GaSb₀.₄₃₇₅As₀.₅₆₂₅/CdSe₀.₃₁₂₅S₀.₆₈₇₅ grown on In₀.₅₄Al₀.₄₆As(110) / ML-HSE06 + spin-orbit coupling (remark: this method failed a lab check) / conduction band lineup (CdS₀.₆₈₇₅Se₀.₃₁₂₅ measured from GaAs₀.₅₆₂₅Sb₀.₄₃₇₅) -0.37 eV
GaAs0.375Sb0.625/In0.5Al0.5As0.625Sb0.375 on InP(001) / ML-HSE06 + spin-orbit coupling (remark: this method failed a lab check) / conduction band lineup (In₀.₅Al₀.₅As₀.₆₂₅Sb₀.₃₇₅ measured from GaAs₀.₃₇₅Sb₀.₆₂₅) 0.12 eV
In₀.₃₇₅Al₀.₃₇₅Ga₀.₂₅N/Ga₀.₄₃₇₅Al₀.₅₆₂₅N grown on In₀.₁₈₇₅Al₀.₈₁₂₅N(0001) / ML-HSE06 + spin-orbit coupling (remark: this method failed a lab check) / conduction band lineup (Al₀.₅₆₂₅Ga₀.₄₃₇₅N measured from In₀.₃₇₅Al₀.₃₇₅Ga₀.₂₅N) 1.23 eV
In0.375Ga0.625As0.125Sb0.875/Al0.6875Ga0.3125As0.25Sb0.75 on GaSb(001) / ML-HSE06 + spin-orbit coupling (remark: this method failed a lab check) / conduction band lineup (Al₀.₆₈₇₅Ga₀.₃₁₂₅As₀.₂₅Sb₀.₇₅ measured from In₀.₃₇₅Ga₀.₆₂₅As₀.₁₂₅Sb₀.₈₇₅) 0.60 eV
GaAs/In0.5Al0.5As on Si0.3125Ge0.6875(110) / ML-HSE06 + spin-orbit coupling (remark: this method failed a lab check) / conduction band lineup (In₀.₅Al₀.₅As measured from GaAs) -0.13 eV
InSb₀.₁₈₇₅As₀.₈₁₂₅/Al₀.₄₃₇₅In₀.₅₆₂₅P grown on InP(001) / ML-HSE06 + spin-orbit coupling (remark: this method failed a lab check) / conduction band lineup (In₀.₅₆₂₅Al₀.₄₃₇₅P measured from InAs₀.₈₁₂₅Sb₀.₁₈₇₅) 0.83 eV
Al₀.₈₁₂₅In₀.₁₈₇₅As/AlSb₀.₅As₀.₅ grown on GaAs(001) / ML-HSE06 + spin-orbit coupling (remark: this method failed a lab check) / conduction band lineup (AlAs₀.₅Sb₀.₅ measured from In₀.₁₈₇₅Al₀.₈₁₂₅As) -0.11 eV
Mg0.25Zn0.75O/Al0.875Ga0.125N on ZnO(0001) / ML-HSE06 + spin-orbit coupling (remark: this method failed a lab check) / conduction band lineup (Al₀.₈₇₅Ga₀.₁₂₅N measured from Mg₀.₂₅Zn₀.₇₅O) 1.09 eV